Q: What does ML-r2SCAN give for Mg6In5Co4Cu6Si (space group P21/m, monoclinic)?
A: The plasmonic figure of merit −ε′/ε″ at 633 nm is 0.29.

Q: What does ML-r2SCAN give for Ti5Al (space group Cmmm, orthorhombic)?
A: The plasmonic figure of merit −ε′/ε″ at 633 nm is 0.07.

Task: estimate the ML-r2SCAN result for La2CaI4Ga3 (space group P-4m2, tetragonal).
Answer: plasmonic figure of merit −ε′/ε″ at 633 nm 0.02

Q: What does ML-r2SCAN give for YAu4SiAl2 (space group R-3m, rhombohedral)?
A: The plasmonic figure of merit −ε′/ε″ at 633 nm is 0.21.

Task: estimate the ML-r2SCAN result for Th7Nb10Co3Mo8Ru2 (space group P4/mmm, tetragonal).
Answer: plasmonic figure of merit −ε′/ε″ at 633 nm 0.14

Q: What does ML-r2SCAN give for Mg3Cr4O12 (space group P-62m, hexagonal)?
A: The plasmonic figure of merit −ε′/ε″ at 633 nm is 0.00.

Q: What does ML-r2SCAN give for LuRh4P2 (space group P42/mnm, tetragonal)?
A: The plasmonic figure of merit −ε′/ε″ at 633 nm is 0.14.

Task: estimate the ML-r2SCAN result for Ba2Ca3SnGa4 (space group P-4m2, tetragonal).
Answer: plasmonic figure of merit −ε′/ε″ at 633 nm 0.15

Task: estimate the ML-r2SCAN result for Ta6MoW3O2 (space group P-6m2, hexagonal).
Answer: plasmonic figure of merit −ε′/ε″ at 633 nm 0.02

Q: What does ML-r2SCAN give for La3SiCu2 (space group Pmc21, orthorhombic)?
A: The plasmonic figure of merit −ε′/ε″ at 633 nm is 0.14.

Task: estimate the ML-r2SCAN result for Ti3Pt2ZnAl3 (space group P4/m, tetragonal).
Answer: plasmonic figure of merit −ε′/ε″ at 633 nm 0.10

Q: What does ML-r2SCAN give for Sc10Mn2Ga5Ni5 (space group Pbam, orthorhombic)?
A: The plasmonic figure of merit −ε′/ε″ at 633 nm is 0.04.

Task: estimate the ML-r2SCAN result for Y4Ni3Rh (space group Pmm2, orthorhombic).
Answer: plasmonic figure of merit −ε′/ε″ at 633 nm 0.17

Q: What does ML-r2SCAN give for Ag2RuSeO4 (space group P4/mmm)?
A: The plasmonic figure of merit −ε′/ε″ at 633 nm is 0.10.

Task: estimate the ML-r2SCAN result for Y5Ir3 (space group P63/mcm, hexagonal).
Answer: plasmonic figure of merit −ε′/ε″ at 633 nm 0.09

Task: estimate the ML-r2SCAN result for Zn12Te3Mo2Pt3 (space group C2/m, monoclinic).
Answer: plasmonic figure of merit −ε′/ε″ at 633 nm 0.00

Q: What does ML-r2SCAN give for CsNa2Si17 (space group P4bm, tetragonal)?
A: The plasmonic figure of merit −ε′/ε″ at 633 nm is 0.01.

Q: What does ML-r2SCAN give for Sc3NiIn2 (space group Cmmm, orthorhombic)?
A: The plasmonic figure of merit −ε′/ε″ at 633 nm is 0.00.

Q: What does ML-r2SCAN give for Ta4CoZn (space group P4/mcc, tetragonal)?
A: The plasmonic figure of merit −ε′/ε″ at 633 nm is 0.02.

Task: estimate the ML-r2SCAN result for Mg2Pd6Ag (space group P42/mnm, tetragonal).
Answer: plasmonic figure of merit −ε′/ε″ at 633 nm 0.40

Q: What does ML-r2SCAN give for Y6GaAu2 (space group Immm, orthorhombic)?
A: The plasmonic figure of merit −ε′/ε″ at 633 nm is 0.24.

Task: estimate the ML-r2SCAN result for Zr9Zn19Co3Au6 (space group Cm, monoclinic).
Answer: plasmonic figure of merit −ε′/ε″ at 633 nm 0.05

Task: estimate the ML-r2SCAN result for Sr2Au4Sn3Br (space group P-4m2).
Answer: plasmonic figure of merit −ε′/ε″ at 633 nm 0.20

Task: estimate the ML-r2SCAN result for Pd6Bi2As (space group Fm-3m).
Answer: plasmonic figure of merit −ε′/ε″ at 633 nm 0.17